Values estimated by a neural network for known or invented materials (not simulated directly).

Calculations on RbMgUN$_{3}$ [C2/c] with ML-HSE06 hybrid DFT yield a predicted lowest direct energy gap with spin–orbit effects of 2.4 eV.